ML estimates for real and hypothetical materials (not simulated directly):

At the ML-DFT-r2SCAN level, orthorhombic CuAsHfSe₃ (space group #63) shows an elastic constant (C66) of 24.5 GPa.
At the ML-DFT-r2SCAN level, orthorhombic Na₅SbSe₄ (space group #36) shows a highest polar longitudinal frequency of 244 cm-1.
At the ML-DFT-r2SCAN level, monoclinic Sc₆GaGePtSe₃ (space group #12) shows a reflectance (dip in reflectance) of 35.0 %.
At the ML-r²SCAN+rVV10 level, the monoclinic TaAs₂ (101̄)/β′-NbRu (101) interface shows a contact potential of 0.61 eV.